formula  space group  functional  static k value
NiYO(PO4)  Pnma  ML-r2SCAN+U and HSE06  9.7
SrBa(O2)2  C2  ML-r²SCAN  11.0
NiN2O6  C2/c  ML-r2SCAN+U and HSE06  4.56
Ba3W2O8  P4/mmm  ML-r2SCAN+U and HSE06  23.4
BaCa2N2  P-3m1  ML-r2SCAN and r2SCAN+rVV10  29.1
InScO3  Pnma  ML-r²SCAN  28.9
Sr4ScO(BO3)3  P-1  ML-r2SCAN and HSE06  11.2
CuNbF6  P4_2/mcm  ML-r2SCAN+rVV10 and HSE06  8.6
Sr15HgSn8O32  Pm  ML-r²SCAN  17.5
LaO(NO3)  R32  ML-r²SCAN  11.0
Ba3MgO4  R-3  ML-r2SCAN+U, with HSE06's ε∞  23.0
Zn2ZrGeN4  Pmn2_1  ML-r2SCANh  12.1